All results below come from a machine-learned surrogate that estimates what the named method would give; none is a calculation or measurement. Some random noise has been added.

For Ag(111) deposited over an amount of Cr equivalent to 0.94 ML on Ti-ended Ti5Si3(10-11) (Mn5Si3 structure) (remark: not checked against measurements), the relaxed adhesion energy (work per area to split the interface, minimized over which surface keeps the impurity) expected from estimated r2SCAN is 2.5 J/m2.
Result for Bi substituting for Zn with a single Ge atom replacing Zn as its nearest neighbour in wurtzite ZnO, estimated HSE06 level, binding energy (energy released when two neutral defects form a neutral pair): 0.39 eV.
Based on estimated r2SCAN, the bulk-to-interface segregation energy for interstitial Mn located at the Si(110)/ErSb boundary (remark: an idealized interface) is estimated at -1.6 eV.
The dopant segregation energy obtained with estimated r2SCAN for the Co/Ge(110) heterointerface hosting substitutional Si on the Ge site (remark: an idealized interface) is -0.02 eV.
This section concerns Pt3Sn on Ge(110) with the Mn_i defect at the interface (remark: an idealized interface), whose dopant segregation energy in estimated r2SCAN is -3.25 eV.
System: substitutional F on the Ge site directly beside one Sc atom in place of a host Si atom in SiGe (F-43m); functional: estimated HSE06; binding energy (neutral pair relative to its separate neutral parts, positive if bound): 3.35 eV.
The estimated r2SCAN functional places the bulk-to-interface segregation energy for the CaBi2/SiGe(001) interface with a single Be atom replacing Si (remark: an idealized interface) at -1.2 eV.
This section concerns the Sc(0001)-on-TaN-ended ε-Fe2N-type Ta2N(11-21) interface carrying 5.9 F atoms per square nanometre (remark: not checked against measurements), whose relaxed adhesion energy (work per area to split the interface, minimized over which surface keeps the impurity) in estimated r2SCAN is about 2.48 J/m2.
Estimated HSE06 predicts the neutral binding energy (referenced to the two isolated neutral defects, positive if pairing is favoured) for a pair of adjacent defects in Ge comprising C occupying one Ge site and a substitutional As atom to be 0.1 eV.
Property: binding energy (cost of moving the two defects far apart, all species neutral); system: F occupying one As site directly beside the Al vacancy in AlAs (F-43m); estimated HSE06 value: about 3.7 eV.
For reference, the estimated r2SCAN work of separation for the interface between Rh(111) and La2SiO5(100) (X1 oxyorthosilicate structure) containing 9.5e14 atoms/cm² of B (remark: not checked against measurements) is 1.7 J/m2.
The estimated HSE06 prediction for the binding energy (cost of moving the two defects far apart, all species neutral) of one H atom in place of a host O atom next to a single Mg atom replacing Sn in rutile SnO2 is 1.55 eV.
Going by estimated r2SCAN, the impurity-modified work of separation for the Re(0001)/rutile-type TiO2(101) interface with 1.3e15 N atoms per square centimetre (remark: not checked against measurements) should be 0.20 J/m2.
With estimated r2SCAN, the best-site segregation energy (interface minus semiconductor interior) for interstitial Fe at the junction of Zr3Si2 (U3Si2 type) and Ge(110) (remark: an idealized interface) is -2.6 eV.
For reference, the estimated HSE06 pair binding energy (energy of the isolated neutral defects minus that of the neutral pair) for a pair of adjacent defects in tetragonal SrTiO3 comprising the Mo interstitial and a single Cd atom replacing Sr is about 2.7 eV.
For the C_i defect sitting between the Ag film and the SiGe(001) surface (remark: an idealized interface), we find the estimated r2SCAN interface segregation energy (lowest-energy interface site minus semiconductor bulk site) to be -1.1 eV.
Note on the complex formed when the B interstitial joins a vacancy whose nearest neighbours include two Te in silicon: interstitial binding energy (relative to the existing neutral cluster and a distant neutral interstitial, positive if bound) with estimated HSE06 is 4.0 eV.
The estimated HSE06 capture energy (drop in energy on adding one neutral interstitial to the neutral cluster) for the complex formed when the Ru_i defect joins a vacancy decorated with four Al on adjacent substitutional sites in Ge is 2.8 eV.
